The following values are all machine-learning estimates of the named functional's results, rather than calculations or measurements. Some random noise has been added.

For the binding energy (separated minus paired, all defects neutral) for Ta at a site normally held by Ge and the B interstitial in adjacent positions in the rutile GeO2 lattice, the estimated HSE06 value is -0.23 eV.
Note on monolayer MoSe2 with N occupying one Se site sitting right next to an added vanadium atom on top of the layer (remark: all defects neutral): defect-defect binding energy with estimated HSE06 is about 1.8 eV.
Within the estimated HSE06 approximation, the neutral-pair binding energy for the nearest-neighbour pair of the Mg-on-Al substitution and an extra Li atom between lattice sites in Al2O3 (R-3c) takes the value 6.3 eV.
In the estimated HSE06 description of a single Mo atom replacing Sr as a nearest neighbour of an interstitial Cu atom in SrTiO3 (I4/mcm), the neutral complex binding energy is 1.99 eV.
Estimated HSE06 neutral-pair binding energy (positive when the pair is more stable than its separate neutral parts) for a pair of adjacent defects in BAs comprising the Sc_i defect and a single Sn atom replacing B: about 0.16 eV.
System: a pair of adjacent defects in GaN (P63mc) comprising the C_i defect and a single P atom replacing N; functional: estimated HSE06; pair stabilization energy (energy saved by combining two neutral defects into a neutral complex): about 0.7 eV.
Estimated binding energy (cost of moving the two defects far apart, all species neutral) for S at a site normally held by Mo and the O-on-Mo substitution side by side in monolayer MoTe2 (estimated HSE06): 1.1 eV.
Evaluating the pairwise binding energy for a defect pair in Sc2O3 (Ia-3) with one B atom in an interstitial position next to C occupying one O site (remark: all defects neutral) with estimated HSE06 gives 6.2 eV.
For a system consisting of MgO (Fm-3m) with a single Cr interstitial sitting right next to interstitial Cr, the estimated HSE06 neutral complex binding energy is about 5.1 eV.
